crystal & symmetry & case & method & remark & result \\
\hline
Ge0.40625Si0.59375/Ge0.75Si0.25 heterostructure, pseudomorphic on Si0.28125Ge0.71875(001) & - & - & ML-HSE06+SOC & this method failed a lab check & hole barrier from the first layer into the second -0.21 eV \\
LaScO3/AgSbO3 heterostructure, pseudomorphic on LaInO3(001) & - & - & an ML model of a dielectric-dependent hybrid+SOC & this method failed a lab check & electron barrier from the first layer into the second -4.04 eV \\
amorphous Si69Al14Ti10Mg7 oxide & - & - & ML-hybrid DFT (HSE06) & a learned potential made the glass & predicted gap with tail states 4.60 eV \\
CoGa6Rh4Ru2Sc3 & Cmmm & (001) facet & ML-DFT (r2SCAN) & - & surface energy 1.81 J/m² \\
BiI4Tl & C2/c & - & ML-r²SCAN+rVV10 & - & hole mass 1.47 m_e \\
CCa3Ge3O12Pb & Fmm2 & - & ML-hybrid DFT (HSE06) & - & electronic permittivity 3.34 \\
O4Pb2Si & I4/mmm & - & ML-DFT (r2SCAN) & without LO-TO splitting & top optical phonon 699 cm⁻¹ \\
Au15Ni5Pd3Si2 & Cm & - & ML-r²SCAN+rVV10 & - & bulk modulus 169 GPa \\